Calculated results with some random noise added

Formula & Space group & Case & Theory & Remark & Result \\
\hline
zinc-blende ZnS & F-43m & diffusion of interstitial Br, 1+ charge state & approximate DFT-HSE06 & - & three-dimensional migration energy 0.47 eV \\
bulk 2H-tungsten disulphide & P6_3/mmc & diffusion of interstitial Co, 1+ charge state, unpaired electrons: 2 & approximate DFT-r2SCAN & - & energy barrier for migration within the (0 0 1) plane 0.46 eV \\
SiC & F-43m & O migration by the vacancy mechanism, 3C, on Si's site, paired with a vacancy of Si, charge 0, unpaired electrons: 2 & approximate DFT-HSE06 & The search reached its limit of time before it had tried every likely hop, so a lower path is likelier than usual; In r2SCAN the search met a form with two or more host atoms on other elements' sites, 4.7 eV under the path's top; The r2SCAN search in 128 sites also met a path whose top is at only about 6.1 eV; If the spin changes on the way, to 0 unpaired electrons, the barrier in r2SCAN could be as low as 4.90 eV, or lower if opposite spins part; If the spin changes on the way, to 0 unpaired electrons, the barrier in HSE06 could be as low as 5.23 eV, or lower if opposite spins part; In r2SCAN, in the smaller cell, this record's own spin lies at only 5.03 eV at the highest saddle of the path with 0 unpaired electrons & three-dimensional migration energy 7.02 eV \\
LiTaO3 & R3c & Si migration by the interstitial mechanism, rhombohedral, charge +4 & approximate DFT-HSE06 & - & three-dimensional migration energy 2.24 eV \\
CdTe (cadmium(II) telluride) & - & Cd-vacancy-assisted migration of Cd-site Cu, 2- charge state, unpaired electrons: 1 & approximate DFT-r2SCAN & - & three-dimensional migration energy 0.84 eV \\
bulk 2H-tungsten(IV) selenide & P6_3/mmc & diffusion of interstitial B, 1- charge state & approximate DFT-r2SCAN & - & energy barrier for migration within the (0 0 1) plane 1.04 eV \\
Sc2O3 & Ia-3 & Ti migration by the vacancy mechanism, bixbyite, on Sc's site, paired with a vacancy of Sc, charge -2 & approximate DFT-r2SCAN & - & three-dimensional migration energy 3.12 eV \\
ZnTe (zinc telluride) & - & diffusion of interstitial Fe, neutral charge state, unpaired electrons: 2 & approximate DFT-r2SCAN & The search reached its limit of time before it had tried every likely hop, so a lower path is likelier than usual; By HSE06's final energies the form with 4 unpaired electrons is 0.06 eV lower, but its own barrier failed a test & three-dimensional migration energy 0.7 eV \\
monoclinic zirconium oxide & P2_1/c & diffusion of interstitial Ti, 4+ charge state & approximate DFT-r2SCAN & - & barrier to migration in the [1 0 1] direction 2.62 eV \\
zircon-type hafnium orthosilicate & I4_1/amd & diffusion of interstitial Mn, 3+ charge state, unpaired electrons: 4 & approximate DFT-r2SCAN & - & barrier to migration in the [0 0 1] direction 1.1 eV \\
AlAs (aluminium arsenide) & - & diffusion of interstitial Cr, 1+ charge state, unpaired electrons: 5 & approximate DFT-HSE06 & - & three-dimensional migration energy 0.85 eV \\
β-trisilicon tetranitride & P6_3/m & diffusion of interstitial Hf, 2+ charge state, unpaired electrons: 2 & approximate DFT-HSE06 & - & barrier to migration in the [0 0 1] direction 0.56 eV \\
rhombohedral yttrium oxide fluoride & R-3m & Y-vacancy-assisted migration of Y-site Fe, 3- charge state, unpaired electrons: 5 & approximate DFT-r2SCAN & - & energy barrier for migration within the (0 0 1) plane 2.87 eV \\
ZnSe (zinc(II) selenide) & - & diffusion of interstitial As, 1- charge state & approximate DFT-r2SCAN & In r2SCAN, at the highest saddle, a mostly filled level lies 0.18 eV above the host's conduction edge, so with that method's gap the defect may not hold this charge there & three-dimensional migration energy 0.76 eV \\
corundum aluminium oxide & R-3c & diffusion of interstitial C, 2- charge state & approximate DFT-HSE06 & - & three-dimensional migration energy 2.39 eV \\
zircon-type ZrSiO4 & I4_1/amd & diffusion of interstitial Ar, neutral charge state & approximate DFT-r2SCAN & In r2SCAN a form with the displaced host atom further from the guest, or the host further rearranged, lies up to 0.2 eV below the lowest compact form & barrier to migration in the [0 0 1] direction 0.54 eV \\
AlN (aluminium nitride) & - & Al-vacancy-assisted migration of Al-site Si, 2- charge state & approximate DFT-HSE06 & - & energy barrier for migration within the (0 0 1) plane 3 eV \\
ordered crystalline indium gallium zinc oxide & P2/m & diffusion of interstitial vanadium, 2+ charge state, unpaired electrons: 3 & approximate DFT-r2SCAN & In r2SCAN a form with the displaced host atom further from the guest, or the host further rearranged, lies up to 0.3 eV below the lowest compact form; At the lowest form or the saddle a carrier is only weakly bound, and spreads over much of the supercell & barrier to migration in the [0 1 0] direction 1.38 eV \\
GaAs (gallium(III) arsenide) & - & As-vacancy-assisted migration of As-site P, 1- charge state & approximate DFT-r2SCAN & - & three-dimensional migration energy 2.42 eV \\
ZnO (zinc(II) oxide) & - & diffusion of interstitial Hf, 4+ charge state & approximate DFT-r2SCAN & - & energy barrier for migration within the (0 0 1) plane 1.94 eV \\
hexagonal lanthanum(III) oxide & P-3m1 & La-vacancy-assisted migration of La-site Hf, 2- charge state & approximate DFT-r2SCAN & - & energy barrier for migration within the (0 0 1) plane 1.02 eV \\
Cu & Fm-3m & Pd migration by the vacancy mechanism, fcc, on Cu's site, paired with a vacancy of Cu & approximate DFT-r2SCAN & - & three-dimensional migration energy 0.47 eV \\
W & Im-3m & Si migration by the vacancy mechanism, bcc, on W's site, paired with a vacancy of W & approximate DFT-r2SCAN & - & three-dimensional migration energy 2.12 eV \\
tetragonal stannous oxide & P4/nmm & diffusion of interstitial W, 3+ charge state, unpaired electrons: 1 & approximate DFT-r2SCAN & r2SCAN's barrier changed by +0.41 eV from the smaller supercell to the larger, so it may not be converged in the cell's size & energy barrier for migration within the (0 0 1) plane 2.34 eV \\